Machine-learning estimates, not calculations

ML-r2SCAN+rVV10 predicts that W₂B(211) on a hexagonal NbN(10-10) substrate has a work of interfacial separation of 3.33 J m⁻².
ML-r2SCAN+rVV10 gives Bi₂S₃(100) on a PtO₂(010) substrate a work of interfacial separation of 0.77 J m⁻².
ML-r2SCAN+rVV10 gives Al₃Sc(111) in contact with KMgF₃(110) (remark: this method failed a lab check: a work of adhesion's change between two substrates) a work of separation (WoS) of 0.54 J m⁻².
ML-r2SCAN+rVV10 gives LiC(011) on an AgAlSe₂(101) substrate a work of interfacial separation of 0.56 J m⁻².
ML-r2SCAN+rVV10 gives Cr₃C₂(001) on a Cr(110) substrate a work of interfacial separation of 5.04 J m⁻².
ML-r2SCAN+rVV10 gives VNi₃(101) on a Ge(100) substrate (remark: this method failed a lab check: work of separation) a work of interfacial separation of 3.4 J m⁻².
ML-r2SCAN+rVV10 predicts that Ag(110) on a BaSrTi₂O₆(100) [perovskite (110)] substrate (remark: this method failed a lab check: work of separation) has a work of interfacial separation of 0.91 J m⁻².
ML-r2SCAN+rVV10 gives Im-3m Nb(100) on Fd-3m Gd2Ti2O7(100) (remark: this method failed a lab check: work of separation) a work of interfacial separation of 1.94 J m⁻².
ML-r2SCAN+rVV10 gives Pm-3m BaMoO3(100) on I-42m Ag2ZnSnS4(110) (remark: this method failed a lab check: work of separation) a work of interfacial separation of 1.31 J m⁻².
ML-r2SCAN+rVV10 predicts that YPt₂(110) on a Ca(110) substrate has a work of interfacial separation of 2.68 J m⁻².
ML-r2SCAN+rVV10 predicts that Ir(100) on a Cs₂PtC₂(10-10) substrate (remark: this method failed a lab check: work of separation) has a work of interfacial separation of 0.97 J m⁻².
ML-r2SCAN+rVV10 gives PtSn(10-10) on a TmIn₃(110) substrate a work of interfacial separation of 1.92 J m⁻².